Surrogate-model predictions

formula  space group  case  theory  remark  result
bulk 2H-WS2  -  F_S-N_S complex  ML-predicted HSE06  shallow levels aren't counted  transition level above valence band (0/-1) 1.26 eV
α-quartz SiO2  -  nearest-neighbour configuration of the Mg-on-Si substitution and substitutional Si on the O site  estimated HSE06  shallow levels aren't counted  0/-1 level relative to the VBM 5.21 eV
monoclinic HfO2  -  Lu on the Hf sublattice directly beside the Mn interstitial  estimated HSE06  shallow levels aren't counted  +3/+2 level, VBM-referenced 1.69 eV
beta-Ga2O3  -  K_Ga-La_Ga complex  ML-HSE06  shallow levels aren't counted  ε(0/-1) − E_V 1.57 eV
wurtzite GaN  P63mc  niobium in place of one gallium atom beside lithium at a gallium site  estimated HSE06  shallow levels aren't counted  transition level above valence band (0/-1) 3.04 eV
silicon  -  Co interstitial paired with the Si interstitial at nearest-neighbour distance  ML-HSE06  shallow levels aren't counted  (+1/0) level measured from the valence band maximum 0.56 eV
wurtzite AlN  -  Y_Al substitutional defect in the first coordination shell of the P_N substitutional defect  ML-predicted HSE06  shallow levels aren't counted  ε(+2/+1) above the valence band maximum 0.91 eV
cubic diamond (C)  -  nearest-neighbor pair of a Li interstitial and a N_C substitution  ML-estimated HSE06  shallow levels aren't counted  energy of the +1/0 transition above the valence band top 2.31 eV
α-Al2O3  -  B_Al-V_Al pair  ML-estimated HSE06  shallow levels aren't counted  ε(+3/+2) referenced to the valence band edge 0.17 eV
4H-SiC  -  complex of S at a C site and substitutional Zn on the Si sublattice  ML-HSE06  shallow levels aren't counted  position of the +1/0 level above the VBM 0.14 eV
SiGe, ordered as zinc blende (the real alloy is random)  -  N_i defect and an interstitial Fe atom on neighbouring sites  estimated HSE06  shallow levels aren't counted  transition level above valence band (+1/0) 0.34 eV